All results below come from a machine-learned surrogate that estimates what the named method would give; none is a calculation or measurement. Some random noise has been added.

Estimated work of separation (relaxed separated slabs minus the joined interface, per unit area, with the impurity on its preferred side) for a layer of Ag(111) on a substrate of ZrO2(111) (baddeleyite structure) with 6.1 S atoms per square nanometre sandwiched between them (remark: not checked against measurements) (ML-r2SCAN): about 0.2 J/m2.
Within ML-HSE06, the trap binding energy (last interstitial only, all species neutral, positive if trapped) for a single Mn interstitial added to a single SV defect in silicon comes to about 2.7 eV.
Question: For the defect in germanium made by adding B at an interstitial site to a cluster of three B substituted next to a vacancy (remark: all defects neutral), what is the stepwise interstitial binding energy in ML-HSE06? Answer: 4.8 eV.
ML-HSE06 puts the attachment energy (one extra neutral interstitial joining a neutral cluster, positive if bound) for an extra Cu atom between lattice sites added to a vacancy with one P on neighbouring lattice sites in silicon at 4.11 eV.
For the pair dissociation energy (energy needed to split the neutral pair into isolated neutral defects) for a defect pair in zircon, ZrSiO4 with the Si vacancy next to the O monovacancy, the ML-HSE06 value is about 7.6 eV.
In ML-HSE06, the neutral-pair binding energy (positive when the pair is more stable than its separate neutral parts) associated with the nearest-neighbour pair of the Si_N substitutional defect and the Si-on-N substitution in BN (F-43m) is about 2.1 eV.
Question: For the Ag(001)-on-tugarinovite-type MoO2(100) interface carrying Cr at 10.4 atoms per nm² (remark: this method has passed no lab check, and failed one on pairs that react), what is the interfacial work of separation in ML-r2SCAN+rVV10? Answer: 2.14 J/m².
Entry for a complex of the S interstitial and an extra W atom between lattice sites at nearest-neighbour separation in hafnon, HfSiO4: ML-HSE06 binding energy (separated minus paired, all defects neutral) = 5.5 eV.
Evaluating the neutral binding energy (referenced to the two isolated neutral defects, positive if pairing is favoured) for one B atom in an interstitial position as a nearest neighbour of an interstitial Li atom in monoclinic HfO2 with ML-HSE06 gives about -0.2 eV.
The pair stabilization energy (energy saved by combining two neutral defects into a neutral complex) for the first-neighbour pair formed by interstitial Pd and the W_Ge substitutional defect in germanium, according to ML-HSE06, is 1.4 eV.
